Surrogate-model predictions

crystal, method, remark, W_sep [J m⁻²]
rhombohedral scandium chloride (0001)/rhombohedral SnSb2Te4(0001) stack, ML-predicted r2SCAN+rVV10, -, 0.15
Pa-3 CuS2(100) on Fd-3m ZnGa2O4(110), ML-predicted r2SCAN+rVV10, this method failed a lab check: work of separation, 0.7
cubic trivanadium silicide (100)/hexagonal technetium(10-10) stack, ML-predicted r2SCAN+rVV10, -, 4.99
Cmcm CaAg(010) on P-62m Pd2Si(10-10), ML-predicted r2SCAN+rVV10, -, 2.24
P4132 Mo3Al2C(110) on P6222 TaGe2(10-10), ML-predicted r2SCAN+rVV10, -, 3.53
Y(0001) on YTaO4(010) (M′-fergusonite structure), ML-predicted r2SCAN+rVV10, this method failed a lab check: a work of adhesion's change between two substrates, 1.55
rhombohedral RbTmS2(10-11)/rhombohedral strontium nitride bromide (10-11) stack, ML-predicted r2SCAN+rVV10, -, 0.82
cubic beryllium sulfide (110)/monoclinic barium bismuthate (111) stack, ML-predicted r2SCAN+rVV10, -, 1.61
P-31m SrSb2O6(10-12) on Fm-3m SrTe(100), ML-predicted r2SCAN+rVV10, -, 0.8
Im-3m W(111) on R-3m PtCoO2(0001), ML-predicted r2SCAN+rVV10, -, 6.49
tetragonal dimolybdenum boride (001)/double perovskite tricalcium tungstate (010) stack, ML-predicted r2SCAN+rVV10, this method failed a lab check: work of separation, 2.09
P63/mmc Ti(10-10) on R-3m PdCoO2(01-15), ML-predicted r2SCAN+rVV10, -, 5.7
hexagonal Ta4AlC3(0001)/monoclinic molybdenum dioxide (10-1) stack, ML-predicted r2SCAN+rVV10, -, 3.76
nickel(111) bonded to Ca-ended calcium titanate (010), ML-predicted r2SCAN+rVV10, this method failed a lab check: a work of adhesion's change between two substrates, 1.19
orthorhombic CaAg(001)/cubic LaMg(100) stack, ML-predicted r2SCAN+rVV10, -, 1.32
orthorhombic cobalt digermanide (201)/TiAl3-type NbGa3(001) stack, ML-predicted r2SCAN+rVV10, -, 2.61
I-42d SiO2(101) on R-3 ZnTiO3(0001), ML-predicted r2SCAN+rVV10, -, 1.7
orthorhombic SrSn(010)/hexagonal lead iodide (0001) [4H polytype] stack, ML-predicted r2SCAN+rVV10, this method failed a lab check: work of separation, 0.37
α-Ge3N4(10-10)/body-centered cubic silver phosphate (110) stack, ML-predicted r2SCAN+rVV10, -, 1.76
cubic lanthanum dihydride (110)/cubic ZrIr3(100) stack, ML-predicted r2SCAN+rVV10, -, 2.94
orthorhombic diniobium carbide (011)/orthorhombic lanthanum yttrium oxide (110) stack, ML-predicted r2SCAN+rVV10, this method failed a lab check: work of separation, 2.05
rhombohedral lanthanum aluminate (0001)/monoclinic zinc metasilicate (100) stack, ML-predicted r2SCAN+rVV10, -, 1.71
P63/mmc Co(10-11) on I4/mmm Ca4P2O(001), ML-predicted r2SCAN+rVV10, this method failed a lab check: work of separation, 1.77
trigonal CaCd2P2(0001)/cubic rubidium hexachlorostannate (111) stack, ML-predicted r2SCAN+rVV10, -, 0.48
gallium(010) bonded to molybdenum diboride (10−14), ML-predicted r2SCAN+rVV10, "this method has passed no lab check, and failed one on pairs that react", 2.64
P63/mmc Tb(0001) on Pm-3m ScPt3(111), ML-predicted r2SCAN+rVV10, -, 3.91
Fm-3m Cu(110) on R-3m RbHoSe2(10-14), ML-predicted r2SCAN+rVV10, this method failed a lab check: work of separation, 1.07
I-42d ZnGeP2(100) on P63mc MgTe(11-20), ML-predicted r2SCAN+rVV10, -, 0.79
titanium aluminide (101) bonded to nickel monosilicide (011), ML-predicted r2SCAN+rVV10, "this method has passed no lab check, and failed one on pairs that react", 3.14
thallium(0001) bonded to Si-ended trimolybdenum silicide (110), ML-predicted r2SCAN+rVV10, "this method has passed no lab check, and failed one on pairs that react", 1.32
orthorhombic Pd3Te2(010)/cubic sodium chloride (110) stack, ML-predicted r2SCAN+rVV10, this method failed a lab check: work of separation, 0.46
Pm-3m PdCu3(110) on R-3m RbDyO2(10-14), ML-predicted r2SCAN+rVV10, this method failed a lab check: work of separation, 1.34